Estimates for ideal, clean interfaces

Cmcm YGe(010) with a P6₃/mmc PtSn(101̄0) overlayer
functional: ML-r²SCAN+rVV10
work of separation: 2.1 J/m²

P4₂/nmc ZrO₂(001) with a P6₃/mmc Na₃P(0001) overlayer
functional: ML-r²SCAN+rVV10
work of separation: 0.73 J/m²

Pnma Cr₃C₂(100) with a Fdd2 Y₃Ge₅(011) overlayer
functional: ML-r²SCAN+rVV10
work of separation: 3.2 J/m²

P6₃/mmc WSe₂(0001) with a Cmcm ZrSi(111) overlayer
functional: ML-r²SCAN+rVV10
remark: this method failed a lab check: work of separation
work of separation: 0.47 J/m²

Im3̄m Na(110) with a Pm3̄m YPt₃(100) overlayer
functional: ML-r²SCAN+rVV10
work of separation: 2.03 J/m²

Fm-3m Pt(110) on P-3m1 SrMg2As2(10-11)
functional: ML-r²SCAN+rVV10
remark: this method failed a lab check: work of separation
work of separation: 2.49 J/m²

F-43m ZnSe(110) on Fm-3m SrTe(100)
functional: ML-r²SCAN+rVV10
work of separation: 0.28 J/m²

P4/nmm ThOSe(001) with an Amm2 BaTiO₃(010) overlayer
functional: ML-r²SCAN+rVV10
work of separation: 0.43 J/m²